Output of a DFT surrogate (not first-principles results)

[ML-RPBE] Pd4CuY3 (P4/mmm), (201) surface: RPBE adsorption energy of H = -0.42 eV
[ML-RPBE] Zr2Ta2C3 (C2/m), (31-1) surface: RPBE adsorption energy of H = -0.91 eV
[an ML model of the study of adsorption in HSE06+D4 (starting from r2SCAN's structures)] orthorhombic AlGaTe3 (#36), (011) surface plane: E_ads(O) from HSE06+D4 = 0.42 eV
[ML-RPBE] PaPt2Ga2 (P4/nmm), (001) surface: E_ads of CO (RPBE) = -0.92 eV